melt-quenched amorphous Si0.1As0.06Sb0.04Se0.8 | ML-r2SCAN (remark: a learned potential made the glass) | static relative permittivity εr: 8.8
amorphous Si84B16 oxynitride with 40% N | ML-r2SCAN (remark: a learned potential made the glass) | static relative permittivity εr: 5.26
melt-quenched amorphous Ta0.65Si0.29Bi0.06O2.295 | ML-r2SCAN (remark: a learned potential made the glass) | static relative permittivity εr: 12.8
amorphous Al35Si24Se33Sb8 | ML-r2SCAN (remark: a learned potential made the glass) | static relative permittivity εr: 12.4
amorphous In46Fe36Ti18 oxide | ML-r2SCAN (remark: a learned potential made the glass) | static relative permittivity εr: 18.0
melt-quenched amorphous Ga0.29Si0.17Te0.54 | ML-r2SCAN (remark: a learned potential made the glass) | static relative permittivity εr: 13.5
amorphous Hf41Al31Si28 oxynitride with 20% N | ML-r2SCAN (remark: a learned potential made the glass) | static relative permittivity εr: 12.3
amorphous Sn49Ga34In17 oxide | ML-r2SCAN (remark: a learned potential made the glass) | static relative permittivity εr: 14.0
melt-quenched amorphous AlHfLaZrOxNy (Al:Hf:La:Zr = 39:32:19:10, O:N = 45:55) | ML-r2SCAN (remark: a learned potential made the glass) | static relative permittivity εr: 19.8
amorphous Hf96Zn4 oxynitride with 50% N | ML-r2SCAN (remark: a learned potential made the glass) | static relative permittivity εr: 25.0
melt-quenched amorphous Al0.58Ta0.42O1.92 | ML-r2SCAN (remark: a learned potential made the glass) | static relative permittivity εr: 12.0
melt-quenched amorphous AlSiOxNy (Al:Si = 80:20, O:N = 50:50) | ML-r2SCAN (remark: a learned potential made the glass) | static relative permittivity εr: 9.2
melt-quenched amorphous Hf0.46Nb0.29Zr0.2Sr0.05O2.095 | ML-r2SCAN (remark: a learned potential made the glass) | static relative permittivity εr: 20.5
melt-quenched amorphous Si0.14Se0.26S0.6 | ML-r2SCAN (remark: a learned potential made the glass) | static relative permittivity εr: 5.19
melt-quenched amorphous SiBSrAlOxNy (Si:B:Sr:Al = 69:14:11:6, O:N = 75:25) | ML-r2SCAN (remark: a learned potential made the glass) | static relative permittivity εr: 6.13
melt-quenched amorphous In0.04As0.85Te0.11 | ML-r2SCAN (remark: a learned potential made the glass) | static relative permittivity εr: 19.6